# Values estimated by a neural network for real and hypothetical materials

We ran ML-r²SCAN on SrAlF5 (C2/c) and found that its specific heat at constant volume at 298 K is 0.682 kJ/(kg K).
We ran ML-r²SCAN on monoclinic Ca1 O10 S6 Sb10 (C2/c, monoclinic) and found that its specific heat at constant volume at 298 K is 0.356 kJ/(kg K).
When HfPO4 (Cmcm) is calculated with ML-r²SCAN+U, the specific heat at constant volume at 298 K is 0.372 kJ/(kg K).
We ran ML-r²SCAN on NaCa(SO4)F (C2/c) and found that its specific heat at constant volume at 298 K is 0.804 kJ/(kg K).
We ran ML-r²SCAN on triclinic Cd1 Cu2 O8 P2 (P1, triclinic) and found that its specific heat at constant volume at 298 K is 0.516 kJ/(kg K).
We ran ML-r²SCAN on orthorhombic dilithium chromate (Cmcm, orthorhombic) and found that its specific heat at constant volume at 298 K is 0.97 kJ/(kg K).
When cubic Li2 Se6 Th1 W1 (Fm-3m, cubic) is calculated with ML-r²SCAN, the specific heat at constant volume at 298 K is 0.264 kJ/(kg K).
We ran ML-r²SCAN on rhombohedral Ir2 La4 Te1 (R-3m, rhombohedral) and found that its specific heat at constant volume at 298 K is 0.161 kJ/(kg K).
We ran ML-r²SCAN+rVV10 on monoclinic Ba6 S5 Se1 (C2/m, monoclinic) and found that its specific heat at constant volume at 298 K is 0.272 kJ/(kg K).
We ran ML-r²SCAN on monoclinic Be4 Hf1 O11 Se1 Zn2 (Cm, monoclinic) and found that its specific heat at constant volume at 298 K is 0.506 kJ/(kg K).
When orthorhombic Ag4 Ba6 Pd4 Ta1 (Pnma, orthorhombic) is calculated with ML-r²SCAN, the specific heat at constant volume at 298 K is 0.198 kJ/(kg K).
When tetragonal F19 Hg3 Mn1 Ni1 Sb1 Sc6 (P4/nmm, tetragonal) is calculated with ML-r²SCAN+rVV10, the specific heat at constant volume at 298 K is 0.465 kJ/(kg K).
We ran ML-r²SCAN on monoclinic Ag1 Ba1 Sc1 Se3 (P2$_1$/m, monoclinic) and found that its specific heat at constant volume at 298 K is 0.274 kJ/(kg K).
When cubic Ga1 Sb1 Tb1 (F-43m, cubic) is calculated with ML-r²SCAN, the specific heat at constant volume at 298 K is 0.206 kJ/(kg K).
When Na3InS3 (P21/c) is calculated with ML-r²SCAN, the specific heat at constant volume at 298 K is 0.583 kJ/(kg K).
We ran ML-r²SCAN on rhombohedral O13 Te6 Zn1 (R-3, rhombohedral) and found that its specific heat at constant volume at 298 K is 0.382 kJ/(kg K).